Learned estimates of DFT results for known or invented materials (not calculations)

ML-r2SCAN with HSE06's shift run on a-Ge–Te–Se (4 at.% Ge, 64 at.% Te and 32 at.% Se) (remark: a learned potential made the glass; this method failed a lab check) finished: predicted optical band gap E_g from the Tauc plot = 0.63 eV
an ML model of a dielectric-dependent hybrid + spin-orbit coupling run on NaTaO₃/La₀.₅Y₀.₅LuO₃ grown on SrTiO₃(001) (remark: this method failed a lab check) finished: valence-band offset (NaTaO₃ minus La₀.₅Y₀.₅LuO₃) = -0.83 eV
ML-HSE06 run on Hf₃Na₂O₈ (P4bm) finished: ΔH_f = -2.78 eV/atom
an ML model of the study of adsorption in HSE06 (starting from r2SCAN's structures) run on (001) C₂GaTi₄ surface (Cmcm) finished: O adsorption energy (HSE06) = -3.18 eV
an ML model of the study of a defect (r2SCAN, against HSE06's band edges) run on Zn8Cd2InSe10S (R3), Ca on Cd's site (remark: further charges may be stable) finished: defect formation energy at mid-gap under the most favorable growth conditions = 0.69 eV
ML-r2SCAN+rVV10 run on a-AlTiWOx (Al:Ti:W = 51:32:17) (remark: a learned potential made the glass) finished: formation energy per atom (E_form) = -3.00 eV/atom
ML-r2SCAN+rVV10 run on Bi₄GeTe₇ (P3̄m1) finished: predicted electronic band gap = 0.76 eV
ML-r2SCAN run on LaEuZn4C2 (R-3m), (0001) surface finished: γ_surf = 0.98 J m⁻²